Approximate values from a learned model for materials that may not exist (not first-principles results)

We ran an ML model of the study of a defect (r²SCAN, against HSE06's band edges) on Li on Zn's site in Zn2SnSiP4 (space group I-4) (remark: further charges may be stable) and found that its defect formation energy at mid-gap under the most favorable growth conditions is 0.31 eV.

When Ga on Al's site in Y3AlO6 (space group Cmc21) (in the growth that favours it most) is calculated with ML-r²SCAN with HSE06 band edges (remark: further charges may be stable), the energy of defect formation with the Fermi level at the gap centre is -0.09 eV.

We ran ML-r²SCAN with HSE06 band edges on the point defect Li(Cd) in SnCdCu2Se2S2 (space group C2, No. 5) (in the growth limit that most favours this defect) (remark: further charges may be stable) and found that its energy of defect formation with the Fermi level at the gap centre is 0.31 eV.

When the point defect H(i) in GaPO4 (space group P3121, No. 152) (in the growth limit that most favours this defect) is calculated with ML-r²SCAN with HSE06 band edges (remark: further charges may be stable), the energy of defect formation with the Fermi level at the gap centre is 1.12 eV.

We ran ML-r²SCAN with HSE06 band edges on As vacancy in MgCd5As4 (space group I41/a) (in the growth that favours it most) (remark: further charges may be stable) and found that its energy of defect formation with the Fermi level at the gap centre is 0.82 eV.

We ran ML-r²SCAN with HSE06 band edges on the point defect Hf(i) in Hf3Sr4O10 (space group I4/mmm, No. 139) (in the growth limit that most favours this defect) (remark: further charges may be stable) and found that its energy of defect formation with the Fermi level at the gap centre is -0.16 eV.

We ran ML-r²SCAN with HSE06 band edges on interstitial Cd in AcCdSbO (space group P4/nmm) (in the growth that favours it most) (remark: further charges may be stable) and found that its energy of defect formation with the Fermi level at the gap centre is 2.16 eV.

When the point defect Sb(Si) in Si (space group Fd-3m, No. 227) (in the growth limit that most favours this defect) is calculated with ML-r²SCAN with HSE06 band edges (remark: further charges may be stable), the energy of defect formation with the Fermi level at the gap centre is 0.66 eV.

When the point defect Ge(N) in CdSiN2 (space group Pna21, No. 33) is calculated with an ML model of the study of a defect (r²SCAN+rVV10, against HSE06's band edges) (remark: further charges may be stable), the defect formation energy at mid-gap under the most favorable growth conditions is 5.62 eV.

We ran ML-r²SCAN with HSE06 band edges on the point defect O(i) in NO2 (space group P21, No. 4) (in the growth limit that most favours this defect) (remark: further charges may be stable) and found that its energy of defect formation with the Fermi level at the gap centre is 1.36 eV.

When the point defect Va(S) in CuErS2 (space group Pnma, No. 62) (in the growth limit that most favours this defect) is calculated with ML-r²SCAN with HSE06 band edges (remark: further charges may be stable), the energy of defect formation with the Fermi level at the gap centre is 3.19 eV.

We ran ML-r²SCAN with HSE06 band edges on the point defect O(Se) in ullmannite-type IrBiSe (in the growth limit that most favours this defect) (remark: further charges may be stable) and found that its energy of defect formation with the Fermi level at the gap centre is 1.99 eV.

We ran ML-r²SCAN+rVV10 with HSE06 band edges on the point defect Sb(Se) in GaSe2 (space group P1, No. 1) (in the growth limit that most favours this defect) (remark: further charges may be stable) and found that its energy of defect formation with the Fermi level at the gap centre is 1.15 eV.

When Mo on Mg's site in MgCdSe2 (space group I-42d) (in the growth that favours it most) is calculated with ML-r²SCAN+rVV10 with HSE06 band edges (remark: further charges may be stable), the energy of defect formation with the Fermi level at the gap centre is 1.93 eV.

When the point defect O(N) in MgCa2N2 (space group Cmc21, No. 36) (in the growth limit that most favours this defect) is calculated with ML-r²SCAN+rVV10 with HSE06 band edges (remark: further charges may be stable), the energy of defect formation with the Fermi level at the gap centre is 0.38 eV.

When the point defect Fe(Li) in Li6AsBr3 (space group Ibca, No. 73) (in the growth limit that most favours this defect) is calculated with ML-r²SCAN with HSE06 band edges (remark: further charges may be stable), the energy of defect formation with the Fermi level at the gap centre is 1.43 eV.

We ran ML-r²SCAN with HSE06 band edges on Ta on Ga's site in CuBeGaSe3 (space group Cm) (in the growth that favours it most) (remark: further charges may be stable) and found that its energy of defect formation with the Fermi level at the gap centre is 2.32 eV.

When the point defect H(i) in AlGaP2 (space group R3m, No. 160) (in the growth limit that most favours this defect) is calculated with ML-r²SCAN with HSE06 band edges (remark: further charges may be stable), the energy of defect formation with the Fermi level at the gap centre is 2.12 eV.

We ran ML-r²SCAN with HSE06 band edges on the point defect Cu(Y) in CuYTeS (space group P21/c, No. 14) (in the growth limit that most favours this defect) (remark: further charges may be stable) and found that its energy of defect formation with the Fermi level at the gap centre is 1.14 eV.

When the point defect Cl(S) in MgLi2S2 (space group P-3m1, No. 164) is calculated with an ML model of the study of a defect (r²SCAN, against HSE06's band edges, with one trapped carrier's self-interaction removed) (remark: further charges may be stable), the defect formation energy at mid-gap under the most favorable growth conditions is -0.16 eV.

We ran ML-r²SCAN with HSE06 band edges on Mg vacancy in Mg4UON4 (space group I4/m) (in the growth that favours it most) (remark: further charges may be stable) and found that its energy of defect formation with the Fermi level at the gap centre is 3.42 eV.

We ran ML-r²SCAN+rVV10 with HSE06 band edges on interstitial P in Sb2S6O21 (space group P-1) (in the growth that favours it most) (remark: further charges may be stable) and found that its energy of defect formation with the Fermi level at the gap centre is 3.96 eV.

When the point defect Si(P) in Ga8As7P (space group F-43m, No. 216) (in the growth limit that most favours this defect) is calculated with ML-r²SCAN with HSE06 band edges (remark: further charges may be stable), the energy of defect formation with the Fermi level at the gap centre is 0.04 eV.

When the point defect F(O) in ZnSiO3 (space group P21, No. 4) (in the growth limit that most favours this defect) is calculated with ML-r²SCAN with HSE06 band edges (remark: further charges may be stable), the energy of defect formation with the Fermi level at the gap centre is 0.12 eV.